Estimates for ideal, clean interfaces

| Compound | Theory | Remark | Work of separation [J/m²] |
|---|---|---|---|
| Mo(110) on Ti-ended CaTiO3(010) (orthorhombic perovskite structure) | ML-estimated r2SCAN+rVV10 | this method failed a lab check: a work of adhesion's change between two substrates | 2.04 |
| orthorhombic Mo2C(101) on cubic CoAl(110) | ML-estimated r2SCAN+rVV10 | - | 3.77 |
| I4/m Nb21S8(110) on Fm-3m Au(111) | ML-estimated r2SCAN+rVV10 | - | 3.78 |
| I4/m Hf5Te4(100) on P-3m1 Sb2Te(0001) | ML-estimated r2SCAN+rVV10 | - | 0.4 |
| Ir(111) on ReO3(110) (rhenium trioxide structure) | ML-estimated r2SCAN+rVV10 | this method has passed no lab check, and failed one on pairs that react | 0.91 |
| orthorhombic Nb5B6(010) on hexagonal LaGa2(10-11) | ML-estimated r2SCAN+rVV10 | - | 2.97 |
| rhombohedral NaRhO2(10-14) on cubic FeSi(100) | ML-estimated r2SCAN+rVV10 | - | 2.76 |
| tetragonal Mo5Ge3(101) on hexagonal Ru(0001) | ML-estimated r2SCAN+rVV10 | - | 4.57 |
| Im-3m Ta(100) on Fm-3m YSb(100) | ML-estimated r2SCAN+rVV10 | - | 2.06 |
| Cu3Au-type PaIr3(110) on orthorhombic Sr3GeO(100) | ML-estimated r2SCAN+rVV10 | this method failed a lab check: work of separation | 2.42 |
| Pm-3m LaZn(110) on P42/n Zr3Si(100) | ML-estimated r2SCAN+rVV10 | - | 2.53 |
| Fm-3m NiSi2(110) on Pm-3m ScPd3(111) | ML-estimated r2SCAN+rVV10 | - | 3.36 |
| tetragonal TiAl(101) on rhombohedral Ni3C(01-12) | ML-estimated r2SCAN+rVV10 | - | 4.49 |
| La(111)/W2B(101) (CuAl2 type) interface | ML-estimated r2SCAN+rVV10 | this method has passed no lab check, and failed one on pairs that react | 3.39 |
| I4/mmm TiGa3(112) on Pm-3m ScPt3(110) | ML-estimated r2SCAN+rVV10 | - | 4.02 |
| P6/mmm HfB2(0001) on R-3c Al2O3(0001) | ML-estimated r2SCAN+rVV10 | this method failed a lab check: work of separation | 1.84 |